Values estimated by a neural network for known or invented materials:

ML-r²SCAN predicts that Ga8CuPdPt4 [R3m, No. 160] has an ε_2 at 5 eV excluding the intraband (Drude) term of 6.65. ML-r²SCAN predicts that Ag3Pb4 [C2/m, No. 12] has an ε_2 at 5 eV excluding the intraband (Drude) term of 3.39. ML-r²SCAN predicts that MgNb4SnIr4Ru [P-62m, No. 189] has an ε_2 at 5 eV excluding the intraband (Drude) term of 13.3. ML-r²SCAN predicts that Ca3Cu6Zn2 [Im-3m, No. 229] has an ε_2 at 5 eV excluding the intraband (Drude) term of 3.85. ML-r²SCAN predicts that La2Ir2Pd [C2/c, No. 15] has an ε_2 at 5 eV excluding the intraband (Drude) term of 9.5. ML-r²SCAN gives Ba2Mg3Cu [Fmmm] an ε_2 at 5 eV excluding the intraband (Drude) term of 2.14. ML-r²SCAN predicts that Nb6VMo2 [P-62m] has an ε_2 at 5 eV excluding the intraband (Drude) term of 18.1. ML-r²SCAN predicts that Au4Cu2B3 [Amm2, No. 38] has an ε_2 at 5 eV excluding the intraband (Drude) term of 6.70. ML-r²SCAN gives LaTi8Si7Hg2 [Cm] an ε_2 at 5 eV excluding the intraband (Drude) term of 11.6. ML-r2SCAN+rVV10 predicts that germanium monoselenide (GeSe) [C2/m, No. 12] has an ε_2 at 5 eV excluding the intraband (Drude) term of 10.6. ML-r²SCAN gives Ge5AsPd8Pt2 [P1, No. 1] an ε_2 at 5 eV excluding the intraband (Drude) term of 8.25. ML-r²SCAN predicts that Zr3Ti4As4 [Immm, No. 71] has an ε_2 at 5 eV excluding the intraband (Drude) term of 10.3. ML-r²SCAN predicts that BaMn2Sb2 [Cm, No. 8] has an ε_2 at 5 eV excluding the intraband (Drude) term of 8.21. ML-r2SCAN+rVV10 gives ordered Sr1.2Ca0.8Ir [Pnma, No. 62] an ε_2 at 5 eV excluding the intraband (Drude) term of 3.88. ML-r²SCAN gives Mg2InSi3GeIr [P4/nmm, No. 129] an ε_2 at 5 eV excluding the intraband (Drude) term of 8.9. ML-r²SCAN predicts that La7EuHg3B7Ru21Pt7 [P6/mmm, No. 191] has an ε_2 at 5 eV excluding the intraband (Drude) term of 8.7. ML-r²SCAN gives Ti4CoIr [C2/m] an ε_2 at 5 eV excluding the intraband (Drude) term of 11.3. ML-r²SCAN gives SrCu5In2 [Immm, No. 71] an ε_2 at 5 eV excluding the intraband (Drude) term of 4.56. ML-r²SCAN gives Cu3MgZn2 [R-3m, No. 166] an ε_2 at 5 eV excluding the intraband (Drude) term of 4.65. ML-r²SCAN gives V4Mo3Ir [P4/mmm, No. 123] an ε_2 at 5 eV excluding the intraband (Drude) term of 14.0. ML-r²SCAN gives Dy5Ru2Bi [I4/mcm, No. 140] an ε_2 at 5 eV excluding the intraband (Drude) term of 7.21. ML-r²SCAN gives NiMgAl4 [Cccm, No. 66] an ε_2 at 5 eV excluding the intraband (Drude) term of 4.54. ML-r²SCAN gives Sr2PdPt3Si4 [P-4m2, No. 115] an ε_2 at 5 eV excluding the intraband (Drude) term of 6.22. ML-r²SCAN predicts that Ba3InGa2Ge2Rh [C2/m, No. 12] has an ε_2 at 5 eV excluding the intraband (Drude) term of 5.83.